Q: What does ML-r²SCAN give for Ga4LaLiSi4 [R-3, #148]?
A: The estimated Eg is 0.0 eV.

Q: What does ML-r²SCAN+rVV10 give for B28Cl2H14N4 [P-1, #2]?
A: The estimated Eg is 3.4 eV.

Q: What does ML-r²SCAN give for GaS2Se6V4 [Pmmn, #59]?
A: The estimated Eg is 0.0 eV.

Task: estimate the ML-r²SCAN result for Hf9Mn5Mo4As3P [P63/mmc].
Answer: estimated Eg 0.0 eV